ML estimates for real and hypothetical materials.

compound	functional	remark	result
β-Al1.25Ga0.75O3/β-Al1.5Ga0.5O3 on β-Al0.25Ga1.75O3(−201)	an ML model of a dielectric-dependent hybrid+SOC	this method failed a lab check	ΔE_c (β-Al1.5Ga0.5O3 relative to β-Al1.25Ga0.75O3) 0.17 eV
Fm-3m Cu(111) on I4/mmm Bi2O2Se(103)	ML-r2SCAN+rVV10	this method failed a lab check	work of interfacial separation 1.27 J m⁻²